Output of a DFT surrogate for known or invented materials

Calculations on the (111) surface plane of Mn4AuGa3 [P4/mmm, no. 123] with ML-r²SCAN+rVV10 yield a specific surface energy of 1.46 J/m2.

With ML-r²SCAN with HSE06's shift, we obtain for SrTaHfOx glass (Sr:Ta:Hf = 47:38:15) (remark: a learned potential made the glass; this method failed a lab check) a predicted Tauc gap of 5.23 eV.

With ML-r²SCAN+rVV10, we obtain for rhombohedral RbDyS2 (0001) on top of cubic Ta (110) (remark: this method failed a lab check) a work of separation of 0.34 J/m2.

Calculations on the (001) surface of VPd5Pt6 [Immm] with ML-r2SCAN yield a specific surface energy of 1.77 J/m2.

Calculations on amorphous Hf66Ti17Mg17 oxynitride with 31% N with ML-r²SCAN+rVV10 (remark: a learned potential made the glass) yield a density of 8.13 g/cc.

Calculations on CaTl [Pm-3m, no. 221] with ML-r2SCAN yield a bare plasma frequency ωpl of 6.89 eV.

With ML-HSE06, we obtain for N on Se's site in RbSc(SeO3)(SeO4) [R-3m] (remark: further charges may be stable) a donor level (+1/0) above Ev of 1.90 eV.

Calculations on Ca2RuPt3Ge4 [R-3m] with ML-r2SCAN yield a modulus of rigidity (G) of 44.8 GPa.